{"formula": "junction between PbTiO3 and PbHfO3, coherently strained to (001)-oriented LaGaO3", "xc": "an ML model of a dielectric-dependent hybrid + SOC", "remark": "this method failed a lab check", "valence-band edge of PbTiO3 above that of PbHfO3 [eV]": 0.24}
{"formula": "tetragonal AgAlGa(110) slab", "sg": "I4mm", "xc": "ML-r2SCAN", "surface energy per unit area [J/m²]": 0.65}
{"formula": "orthorhombic GaLa3NiPt2Sn2", "sg": "Amm2", "xc": "ML-r2SCAN", "unscreened plasma frequency [eV]": 2.78}
{"formula": "C10H9BrS2", "sg": "P-1", "xc": "ML-r²SCAN+rVV10", "effective mass (holes) [mₑ]": 5.2}
{"formula": "fcc Pt(100) on a monoclinic HfZrO4(10-2) [ferroelectric hafnia (210)] substrate", "xc": "ML-r²SCAN+rVV10", "remark": "this method failed a lab check", "work of separation W_sep [J/m²]": 1.64}
{"formula": "Ir3Pb in contact with a-SiO2", "xc": "ML-r2SCAN", "remark": "a learned potential made the glass", "unrelaxed work of separation [J/m²]": 0.13}
{"formula": "hexagonal AgLa2P3Zn2", "sg": "P6_3/mmc", "xc": "ML-r2SCAN", "ΔEf [eV/atom]": -0.98}
{"formula": "interface between Pb and diamond(111)", "xc": "ML-r2SCAN", "interfacial energy σ [J/m²]": 3.87}
{"formula": "rhombohedral AsCsMgO4(0001) slab", "sg": "R-3", "xc": "ML-r²SCAN+U", "ionisation energy [eV]": 4.89}
{"formula": "AgGaSiS4", "sg": "I-4", "case": "Co on Ga's site", "xc": "ML-HSE06", "remark": "further charges may be stable", "(+/0) level relative to the valence band maximum [eV]": 0.01}
{"formula": "tetragonal GeO2(100) on a tetragonal CuGaS2(110) substrate", "xc": "ML-r²SCAN+rVV10", "remark": "this method failed a lab check", "work of separation W_sep [J/m²]": 0.47}
{"formula": "cubic NiAl(110) contact to monoclinic SrGa4O7(001)", "xc": "ML-r²SCAN+rVV10 with HSE06 band edges", "remark": "this method failed a lab check", "barrier height ΦBn [eV]": 0.81}
{"formula": "CoSi2(111) contact to 1L-WSi2N4", "xc": "ML-r²SCAN+rVV10", "unrelaxed work of separation W_sep [J/m²]": 0.34}
{"formula": "junction between Si1−xGex (x = 0.78125) and AlxGa1−xAs (x = 0.25), coherently strained to (001)-oriented GaAs", "xc": "ML-HSE06 + SOC", "remark": "this method failed a lab check", "conduction-band edge of Al0.25Ga0.75As above that of Si0.21875Ge0.78125 [eV]": 0.14}
{"formula": "glassy Sb45Si18Te37", "xc": "ML-r²SCAN+rVV10", "remark": "a learned potential made the glass", "per-atom formation energy [eV/atom]": 0.08}
{"formula": "junction between Si1−xGex (x = 0.5625) and InxAl1−xAs (x = 0.0625), coherently strained to (110)-oriented Ge", "xc": "ML-HSE06 + SOC", "remark": "this method failed a lab check", "conduction-band edge of In0.0625Al0.9375As above that of Si0.4375Ge0.5625 [eV]": 0.14}
{"formula": "rhombohedral HfNb3O6", "sg": "R-3", "xc": "ML-r2SCAN", "ε_inf": 6.30}
{"formula": "orthorhombic BeCN2", "sg": "Pnma", "xc": "ML-r2SCAN", "ε_inf": 3.72}
{"formula": "amorphous Ca38Sb15Se47", "xc": "ML-r²SCAN with HSE06's shift", "remark": "a learned potential made the glass; this method failed a lab check", "estimated optical band gap (Tauc) [eV]": 1.84}
{"formula": "orthorhombic Ba5O3Se2", "sg": "Immm", "xc": "ML-HSE06", "static dielectric constant κ": 25.7}
{"formula": "In0.6875Ga0.3125As0.4375P0.5625/Al0.25Ga0.75As0.5Sb0.5 on In0.0625Ga0.9375As(001)", "xc": "ML-HSE06 + SOC", "remark": "this method failed a lab check", "conduction-band edge of Al0.25Ga0.75As0.5Sb0.5 above that of In0.6875Ga0.3125As0.4375P0.5625 [eV]": 0.58}
{"formula": "Sc4Al4In8S21O3", "sg": "Cc", "xc": "ML-r2SCAN", "ΔEf [eV/atom]": -1.45}
{"formula": "hexagonal MoS2(0001)/trigonal Ge2Sb2Te5(0001) heterojunction", "xc": "ML-r²SCAN+rVV10 with HSE06 band edges", "valence-band edge of MoS2 above that of Ge2Sb2Te5 [eV]": -0.91}
{"formula": "monoclinic RbAlVO(PO4)2·H2O", "sg": "P2_1/c", "xc": "ML-HSE06", "estimated band gap [eV]": 4.16}
{"formula": "NiSi3 in contact with a-ZrO2", "xc": "ML-r2SCAN", "remark": "a learned potential made the glass; this method failed a lab check", "EWF [eV]": 3.88}
{"formula": "orthorhombic SiAs2 (silicon diarsenide)", "sg": "Pbam", "case": "C atom occupying an As lattice site", "xc": "ML-DD-RSH-CAM", "remark": "further charges may be stable", "(0/-) level relative to the valence band maximum [eV]": 0.41}
{"formula": "monoclinic ZnSiO3 (zinc metasilicate)", "sg": "C2/c", "case": "(100)-oriented surface", "xc": "ML-r2SCAN", "ionisation energy [eV]": 6.55}
{"formula": "amorphous Sb8Si33As18Se41", "xc": "ML-r²SCAN+D3", "remark": "a learned potential made the glass", "ΔE_form [eV/atom]": -0.17}
{"formula": "glassy Si0.45Al0.37Ca0.18OxNy (N/(N+O) = 0.31)", "xc": "ML-r2SCAN", "remark": "a learned potential made the glass", "static k value": 8.6}
{"formula": "tetragonal O4PaY", "sg": "I4_1/amd", "case": "temperature: 300", "xc": "ML-r2SCAN", "lattice contribution to the thermal conductivity at 300 K (directional average, single isotope per element, r2SCAN + BTE) [W/m-K]": 8.7}
{"formula": "orthorhombic Al2Ba3Sn2", "sg": "Immm", "case": "Al and Sn on each other's sites, charge: 0", "xc": "ML-r2SCAN", "formation energy of a close antisite pair [eV]": 0.57}
{"formula": "rhombohedral Se2SnSr(0001) slab", "sg": "R-3m", "case": "from the bulk band edges", "xc": "ML-HSE06", "ionisation energy [eV]": 4.53}